# ML estimates for known or invented materials (not first-principles results)

Nd<sub>2</sub>Mo<sub>4</sub>O<sub>15</sub> (neodymium molybdenum oxide) (P-1) (at T = 300 K) was studied in ML-DFT (r2SCAN), where its isochoric heat capacity equals 2.02 MJ/(m³ K).
AgMgGaF6 (P-31c) (at 300 K) was studied in ML-DFT (r2SCAN), where its isochoric heat capacity equals 2.59 MJ/(m³ K).
Within ML-r2SCAN+rVV10, Rb<sub>3</sub>Ag<sub>3</sub>As<sub>2</sub> (rubidium silver arsenide) (R-3m) (at T = 300 K) is found to have an isochoric heat capacity of 1.36 MJ/(m³ K).
Within ML-r2SCAN+rVV10, MnBiS<sub>2</sub>Cl (C2/m) (at T = 300 K) is found to have an isochoric heat capacity of 1.72 MJ/(m³ K).